Estimated by a model fitted to DFT

Ta5Si3(110) (I4/mcm)/Mo5Si3(110) (I4/mcm) junction by estimated r²SCAN+rVV10 => work of separation 5.7 J/m²
CaMg2Sb2(0001) (P-3m1)/Mg3Sb2(10-11) (P-3m1) junction by estimated r²SCAN+rVV10 => work of separation 0.9 J/m²
TiGa3(101) (I4/mmm)/Al(110) (Fm-3m) junction by estimated r²SCAN+rVV10 => work of separation 2.2 J/m²
GeSe(100) (Pnma)/CaI2(0001) (P-3m1) junction by estimated r²SCAN+rVV10 => work of separation 0.2 J/m²
Ni2B(110) (I4/mcm)/TiS3(001) (P21/m) junction by estimated r²SCAN+rVV10 (remark: this method failed a lab check: work of separation) => work of separation 2 J/m²
Re(0001) (P63/mmc)/CaGa4O7(100) (C2/c) junction by estimated r²SCAN+rVV10 (remark: this method failed a lab check: work of separation) => work of separation 2.2 J/m²
Cmcm ScGe(001) on P-3m1 Ag2F(10-10) by estimated r²SCAN+rVV10 => work of separation 2.5 J/m²
Ir(111) in contact with Re-terminated ReB2(0001) by estimated r²SCAN+rVV10 (remark: this method has passed no lab check, and failed one on pairs that react) => work of separation 5.6 J/m²
P43212 Y2Ge2O7(001) on Fm-3m SrS(100) by estimated r²SCAN+rVV10 => work of separation 0.7 J/m²
Pm-3m YPd3(100) on P4/nmm ZrSiS(001) by estimated r²SCAN+rVV10 => work of separation 1.7 J/m²
ZrH2(101) (I4/mmm)/Mo2N(001) (I41/amd) junction by estimated r²SCAN+rVV10 => work of separation 3 J/m²
Mo2N(101) (I41/amd)/Sc2Si2O7(010) (C2/m) junction by estimated r²SCAN+rVV10 (remark: this method failed a lab check: work of separation) => work of separation 1.8 J/m²
P-4m2 InGaP2(001) [zincblende (100)] on Fm-3m Na2O(110) by estimated r²SCAN+rVV10 => work of separation 1.5 J/m²
RhTe(10-10) (P63/mmc)/PbS(110) (Fm-3m) junction by estimated r²SCAN+rVV10 (remark: this method failed a lab check: work of separation) => work of separation 0.7 J/m²
AlInAs2(001) (P-4m2) [zincblende (100)]/SrWO4(001) (I41/a) junction by estimated r²SCAN+rVV10 => work of separation 0.4 J/m²
Ti2GaC(0001) (P63/mmc)/CsPbBr3(010) (Pnma) junction by estimated r²SCAN+rVV10 (remark: this method failed a lab check: work of separation) => work of separation 2.3 J/m²